Calculated results with some random noise added

approximate hybrid DFT (HSE06) run on c-BN, substitutional Mg on the B site finished: E(0/−) - E_VBM = 0.88 eV
approximate hybrid DFT (HSE06) run on 3C-SiC (F-43m), Zr diffusing interstitially, +2 charge state (remark: If the spin changes on the way, to 2 unpaired electrons, the barrier in r2SCAN could be as low as 1.84 eV) finished: 3D migration barrier = 1.93 eV
approximate hybrid DFT (HSE06) run on wurtzite GaN (P63mc), Cd on Ga's site next to Mn on Ga's site finished: Eb (Cd_{Ga}′ + Mn_{Ga}′ → (Cd_{Ga}–Mn_{Ga})′′, energy cost of separating the pair) = -0.36 eV
approximate hybrid DFT (HSE06) run on monoclinic HfO₂ (P2₁/c), Al–La complex (Al_{Hf}–La_{Hf}) (remark: the host may rearrange around Al_Hf–La_Hf(+1); a lower state of Al_Hf–La_Hf(+1) may be missing; the host may rearrange around Al_Hf–La_Hf(0)) finished: E_CBM - E(+/0) = 5.85 eV